Estimated by a model fitted to DFT

o-hafnium oxide in Pca2_1, No. 29, C_Hf-Si_Hf associate / ML-estimated DFT-HSE06 / binding energy E_b (isolated defects minus complex) for Fermi level at the host's own trapped hole's level: 0.95 eV
diamond (carbon), In_C-P_C associate / ML-DFT-HSE06 / binding energy E_b (isolated defects minus complex) for In_C^- + P_C^+ → (In_C–P_C)^0: -0.55 eV
c-silicon, S_Si-Cu_i associate / ML-predicted DFT-HSE06 / binding energy E_b (isolated defects minus complex) for S_Si^0 + Cu_i^+ → (S_Si–Cu_i)^+: 0.94 eV
α-alumina, B_Al-Fe_Al associate / estimated DFT-HSE06 / binding energy E_b (isolated defects minus complex) for B_Al^+ + Fe_Al^2+ → (B_Al–Fe_Al)^3+: -0.07 eV
monoclinic zirconia, C_O-Li_Zr associate / ML-estimated DFT-HSE06 / binding energy E_b (isolated defects minus complex) for neutral defects: 7.8 eV
monoclinic gallium oxide, Mn_Ga-Si_Ga associate / ML-predicted DFT-HSE06 / binding energy E_b (isolated defects minus complex) for neutral defects: 1.89 eV
HfZrO4 in Pc, Na on Zr's site next to interstitial O, an ordered alloy / ML-predicted DFT-HSE06 / binding energy E_b (isolated defects minus complex) for Na_Zr^3- + O_i^2- → (Na_Zr–O_i)^5-: -0.12 eV
B3 aluminum arsenide, Si_As-Sr_Al associate / ML-estimated DFT-HSE06 / binding energy E_b (isolated defects minus complex) for E_F = E_v + E_g/2: -0.36 eV
zinc-blende InP in F-43m, Ga on In's site next to a vacancy of In / estimated DFT-HSE06 / binding energy E_b (isolated defects minus complex) for Ga_In^0 + V_In^- → (Ga_In–V_In)^-: 0.12 eV
tetragonal strontium titanate in I4/mcm, No. 140, Ag_Ti-Ga_Sr associate / surrogate DFT-HSE06 / binding energy E_b (isolated defects minus complex) for Ag_Ti^0 + Ga_Sr^+ → (Ag_Ti–Ga_Sr)^+: 0.46 eV
beta-Si3N4 in P63/m, Y on Si's site next to interstitial O / estimated DFT-HSE06 / binding energy E_b (isolated defects minus complex) for Y_Si^0 + O_i^0 → (Y_Si–O_i)^0: 1.24 eV
ceria (CeO2) in Fm-3m, No. 225, O_Ce-C_i associate / ML-predicted DFT-HSE06 / binding energy E_b (isolated defects minus complex) for neutral defects: 4.25 eV
4H-silicon carbide, Ga_C-Pd_C associate / surrogate DFT-HSE06 / binding energy E_b (isolated defects minus complex) for neutral defects: 1.08 eV
zinc blende Si0.5Ge0.5 in F-43m, No. 216, nitrogen incorporated on the germanium sublattice paired with vanadium incorporated on the germanium sublattice, ordered alloy / ML-predicted DFT-HSE06 / binding energy E_b (isolated defects minus complex) for N_Ge^+ + vanadium_Ge^- → (N_Ge–vanadium_Ge)^0: 0.69 eV
wurtzite beryllium oxide in P6_3mc, No. 186, In_Be-Na_i associate / estimated DFT-HSE06 / binding energy E_b (isolated defects minus complex) for In_Be^- + Na_i^- → (In_Be–Na_i)^2-: 1.43 eV
α-quartz SiO2 in P3221, Sn on Si's site next to Zn on Si's site / estimated DFT-HSE06 / binding energy E_b (isolated defects minus complex) for neutral defects: 0.56 eV